Estimates, from a fitted model

# ML-estimated volume modulus [gigapascals]; ML-estimated modulus of rigidity [GPa]; ML-estimated Young's modulus E [GPa]; ML-estimated melting temperature [K]; ML-estimated formation enthalpy per atom [eV/at.]
Mg0.6Cu0.4O | 134, 83, 220, 1751, -2.16
AuGe4 | 84, 24.6, 68, 640, 0.05
Ti0.9549Lu0.06Al1.9551Ge0.03 | 110, 80, 190, 1690, -0.44
Cu4La2Rb3O17 | 42.9, 20.7, 55, 1030, -1.26
FeCoRuMn | 173, 91, 230, 1576, -0.05
Cu7Nb2 | 161, 57, 160, 1332, 0.01
V5O8 | 193, 82, 220, 2043, -2.55
CoGeSe3 | 35.3, 20.1, 52, 1043, -0.38
Ba2TeF10 | 37.0, 18.0, 46, 839, -3.15
Mg0.3Fe0.7O | 154, 68, 180, 1816, -1.95
CdClF | 49.2, 19.9, 52, 1025, -1.89
Pr2Si4P6C | 71, 45.0, 110, 1545, -0.66
ZrSn2O4 | 53, 24.4, 63, 1311, -2.37
SrYbSi3.76Ge0.24N7 | 174, 106, 280, 2346, -1.48
EuFO3 | 61, 28.7, 75, 987, -2.31
Ta0.96Re0.04 | 208, 76, 200, 3022, -0.04
Si0.98Bi0.02O1.972H0.016 | 52, 42.5, 90, 1382, -3.05
GaHSe2 | 33.0, 18.3, 47, 805, -0.52
EuAu6 | 112, 27.8, 77, 1349, -0.34
RuIO | 40.6, 23.2, 60, 1146, -0.71
Sr2CaGe2O7 | 86, 36.4, 90, 1772, -2.78
praseodymium niobate | 132, 51, 130, 1984, -3.39
Er0.4Yb0.6PO4 | 142, 68, 180, 1918, -3.30
cesium magnesium fluoride | 44.4, 26.6, 65, 1124, -3.56
vanadium tetrabromide | 10.4, 5.8, 15, 472, -0.88
In18Y9La5 | 61, 30.0, 79, 1475, -0.61
Cs0.97Cu0.03Ge5BO12 | 83, 40.3, 110, 1368, -2.07
Nd2NbO2 | 121, 58, 150, 1963, -2.43
Sn3Te2Au | 48.7, 20.7, 57, 757, -0.21
Gd0.7Ho0.3 | 38.3, 23.1, 57, 1487, -0.08
NbC0.8915O0.0775 | 283, 175, 420, 3144, -0.77
AgMnN | 110, 46.7, 120, 1291, -0.06